Estimates from a network trained on simulations:

Task: estimate the ML-r2SCAN+rVV10 result for P42/mnm TiO2(110) on Pm-3m Ti3AlC(110) (remark: this method failed a lab check).
Answer: interface separation energy 3.16 J/m^2

Task: estimate the ML-DFT (r2SCAN) result for barium calcium sulfide (BaCa3S4) (space group P4/mmm, tetragonal).
Answer: predicted band gap 2.45 eV

Q: What does ML-DFT (r2SCAN) give for lanthanum iridium zinc phosphide (La2Ir3ZnP4) (space group Immm, orthorhombic)?
A: The bulk modulus B is 155 GPa.

Task: estimate the ML model of a dielectric-dependent hybrid + SOC result for β-Al2O3/β-Al0.75In0.25GaO3 on β-Ga2O3(−201) (remark: this method failed a lab check).
Answer: valence band discontinuity ΔEv (positive if higher in the first layer) -0.48 eV

Task: estimate the ML-r2SCAN+U result for CaTi2Cd2PdF18 (space group P-1, triclinic).
Answer: hole effective mass 13.3 mₑ

Task: estimate the ML-hybrid DFT (HSE06) result for the Ra self-interstitial (Ra_i) in radium gold sulfide (RaAu2S2) (space group I41/amd, tetragonal) (remark: further charges may be stable).
Answer: E(0/+) - E_VBM 2.24 eV

Task: estimate the ML-hybrid DFT (HSE06) result for LaZnInTe2Se (space group Cm).
Answer: predicted band gap 1.37 eV

Task: estimate the ML model of a dielectric-dependent hybrid + SOC result for the Pb0.5Sr0.5SnO3/LaScO3 interface grown on BaSn0.5Ti0.5O3(001) (remark: this method failed a lab check).
Answer: conduction band discontinuity ΔEc (positive if higher in the second layer) 2.45 eV

Q: What does ML-r2SCANh give for barium indium telluride (Ba2In2Te5) (space group Ima2, orthorhombic)?
A: The ion-clamped dielectric constant is 7.34.

Q: What does ML-HSE06 + SOC give for the GaSb/In0.875Al0.125As0.5625Sb0.4375 interface grown on GaSb(001) (remark: this method failed a lab check)?
A: The valence band discontinuity ΔEv (positive if higher in the first layer) is 0.23 eV.

Task: estimate the ML-r2SCAN+rVV10 result for SnYAgTeSe2 (space group Cmcm, orthorhombic).
Answer: formation energy per atom -0.96 eV/atom

Q: What does ML-DFT (r2SCAN) give for S in Ir at 500 K?
A: The free energy of grain boundary segregation is -1.90 eV.

Q: What does ML-DFT (r2SCAN) give for HfZr2N4 (space group R-3m) (at 300 K)?
A: The isotope-pure lattice thermal conductivity (LTC) is 6.4 W/m·K.

Q: What does ML-DFT (r2SCAN) give for a dilute Zn solute in Hf (space group P6/mmm)?
A: The solution energy relative to the elemental solute is 0.07 eV.

Task: estimate the ML model of a dielectric-dependent hybrid + SOC result for the SrSnO3/K0.5Ag0.5Nb0.75Sb0.25O3 interface grown on La0.5Bi0.5Al0.25Sc0.75O3(001) (remark: this method failed a lab check).
Answer: valence band discontinuity ΔEv (positive if higher in the first layer) -0.80 eV

Task: estimate the ML-DFT (r2SCAN) result for Rh5Pt4 (space group I4/mmm).
Answer: formation energy per atom -0.01 eV/atom

Task: estimate the ML-DFT (r2SCAN) result for Mn2Pd2Pt (space group Immm).
Answer: bulk modulus B 159 GPa

Q: What does ML-DFT (r2SCAN) give for PuPd2In7 intermetallic (space group I4/mmm, tetragonal)?
A: The free-carrier plasma frequency is 3.41 eV.

Task: estimate the ML-DFT (r2SCAN) result for In6OCl3 (space group P3m1, trigonal).
Answer: predicted band gap 0.00 eV

Task: estimate the ML-PBEsol+U result for VCuNi2P2O10 (space group P1, triclinic) (remark: without LO-TO splitting).
Answer: highest optical phonon frequency at Γ 1066 1/cm

Task: estimate the ML-r2SCAN+rVV10 result for sodium bismuth oxide (Na3BiO3) (space group R-3, rhombohedral).
Answer: shear modulus 25.1 GPa

Q: What does ML-DFT (r2SCAN) give for Pd8Si2Sb (space group C2/m, monoclinic)?
A: The bulk modulus B is 162 GPa.

Q: What does ML-r2SCANh give for CeGe3O8 (space group Immm, orthorhombic)?
A: The ion-clamped dielectric constant is 4.65.

Q: What does ML-r2SCAN, quasi-harmonic to first order give for Y5Ru2In intermetallic (space group P3m1, trigonal)?
A: The average linear CTE at 300 K (r2SCAN) is 10.5 10⁻⁶/K.

Q: What does ML-r2SCAN+rVV10 give for melt-quenched amorphous Ge0.07Te0.76Se0.17 (remark: a learned potential made the glass)?
A: The formation energy per atom is 0.08 eV/atom.

Task: estimate the ML-r2SCAN on a learned potential's paths result for vacancy-mediated O self-diffusion in zinc metatitanate (space group R-3, rhombohedral) (ion charge: -2, path: the easiest).
Answer: migration barrier 0.77 eV

Task: estimate the ML-DFT (PBEsol) result for the (100) surface of Ca3PdN (space group Pm-3m).
Answer: E_vac − EF 2.75 eV

Task: estimate the ML-DFT (r2SCAN) result for a (100)-oriented surface of lithium silver strontium fluoride (Li4Ag3SrF12) (space group Im-3, cubic) (from the bulk band edges).
Answer: ionization energy 7.06 eV

Q: What does ML-hybrid DFT (HSE06) give for neodymium bismuth aluminum oxide (NdBiAl2O6) (space group R3, rhombohedral) (remark: 4f levels left out)?
A: The predicted band gap is 4.60 eV.

Q: What does ML-DFT (r2SCAN) give for Ba3GeO5 (space group P4/mmm)?
A: The formation energy per atom is -2.70 eV/atom.

Task: estimate the ML-hybrid DFT (HSE06) result for copper indium telluride (CuIn5Te8) (space group P-4, tetragonal).
Answer: ion-clamped dielectric constant 9.1

Q: What does ML-hybrid DFT (HSE06) give for Sc2Ge2MoO4 (space group P42/mnm, tetragonal)?
A: The predicted band gap is 0.00 eV.